Estimates, from a fitted model

# ML-estimated fundamental band gap [electron volts]; ML-estimated coefficient of linear thermal expansion [ppm/K]; ML-estimated mean atomic volume [Å³ per atom]; ML-estimated energy of formation [eV/atom]
In1.7Ga0.3HgSe4 = 1.48 8.9 27.6 -0.55
Er2MgS4 = 3.25 7.3 23.9 -2.1
Pnma SbSeI0.25Cl0.75 = 1.83 23.8 28.1 -0.48
Mg0.42Zn0.58WO4 = 3.97 8.3 11.08 -2.3
F-43m Al0.9Ga0.1As0.8Sb0.2 = 1.77 4.6 23.9 -0.49
Tl0.9In0.94Sn0.06Se2 = 1.54 8.4 28.0 -0.56
Cs2KLaCl6 = 6.64 29.5 37.0 -2.5
CsPbI2.6Br0.4 = 1.90 33.2 44.8 -1.1